Cu (001)/TiSi2 (111) (C49 type) / ML-r²SCAN+rVV10 (remark: this method failed a lab check) / work of separation 2.85 J/m²
NiAl (110)/ilmenite-structured MgTiO3 (10−14) / ML-r²SCAN+rVV10 (remark: this method failed a lab check) / work of separation 0.97 J/m²
W (110)/aluminium diboride-structured ScB2 (10−11) / ML-r²SCAN+rVV10 (remark: this method failed a lab check) / work of separation 4.17 J/m²
Au (111)/rutile-structured SnO2 (100) / ML-r²SCAN+rVV10 (remark: this method failed a lab check) / work of separation 0.70 J/m²
Ru (0001)/ζ-Fe2N-structured V2C (110) / ML-r²SCAN+rVV10 (remark: this method failed a lab check) / work of separation 4.85 J/m²
Os(0001) on Sr-ended SrZrO3(010) (orthorhombic perovskite structure) / ML-r²SCAN+rVV10 (remark: this method failed a lab check) / work of separation 0.99 J/m²
Rh (001)/ZrO2 (110) (polar orthorhombic hafnia type) / ML-r²SCAN+rVV10 (remark: this method failed a lab check) / work of separation 1.96 J/m²
CuPd (110)/TaN-ended ε-Fe2N-structured Ta2N (11−21) / ML-r²SCAN+rVV10 (remark: this method failed a lab check) / work of separation 3.90 J/m²
Ga (010)/anti-CdI2-structured Ta2C (01−11) / ML-r²SCAN+rVV10 (remark: this method failed a lab check) / work of separation 2.70 J/m²
Au (001)/La-ended X1 oxyorthosilicate-structured La2SiO5 (010) / ML-r²SCAN+rVV10 (remark: this method failed a lab check) / work of separation 0.77 J/m²
Pb(111) on WC-ended W2C(110) (ζ-Fe2N structure) / ML-r²SCAN+rVV10 (remark: this method failed a lab check) / work of separation 1.96 J/m²
Cu3Au (111)/wurtzite-structured AlN (10−10) / ML-r²SCAN+rVV10 (remark: this method failed a lab check) / work of separation 2.01 J/m²